These calculated values have been blurred a little, so none is exact

| Crystal | Space group | System | Method | Remark | Result |
|---|---|---|---|---|---|
| rutile SnO2 | - | Sb on Sn's site next to a vacancy of Sn | approximate HSE06 | Sb_Sn–v_Sn can rearrange into a lower defect | -2/-3 level, VBM-referenced 2.12 eV |
| monoclinic HfO2 | - | Lu occupying one Hf site paired with Ta substituting for Hf at nearest-neighbour distance | approximate HSE06 | - | charge-neutral pair binding energy 4.53 eV |
| 4H-SiC | P63mc | single H interstitial adjacent to Be substituting for Si | approximate HSE06 | - | fixed-charge binding energy for Be_Si(-1) + H_i(+1) → Be_Si–H_i(0) 2.12 eV |
| InGaZnO4 | P2/m | Br migration by the interstitial mechanism, ordered crystalline, charge -1 | approximate HSE06 | r2SCAN's barrier changed by -0.40 eV from the smaller supercell to the larger, so it may not be converged in the cell's size; In r2SCAN another form that isn't compact lies up to 0.2 eV below the one that the barrier counts from | long-range migration barrier (along [0 1 0]) 0.79 eV |
| monoclinic Ga2O3 | - | first-neighbour pair formed by Ti at a site normally held by Ga and Si substituting for Ga | approximate HSE06 | - | fixed-charge binding energy (q = +2) -0.05 eV |
| hexagonal BN | - | oxygen atom occupying a nitrogen site next to oxygen replacing a nitrogen atom | approximate HSE06 | - | transition level for +2/+1 relative to the VBM 2.89 eV |
| fluorite CaF2 | - | nearest-neighbour configuration of Na substituting for Ca and Na substituting for Ca | approximate HSE06 | - | E(0/-1) − E_VBM 1.04 eV |
| bixbyite Y2O3 | - | aluminum at an yttrium site | approximate HSE06 | - | 0/-1 level, VBM-referenced 5.41 eV |